Q: What does ML-r2SCAN meta-GGA give for Y₃Hf₂Tl (P3̄m1)?
A: The bulk modulus is 63 GPa.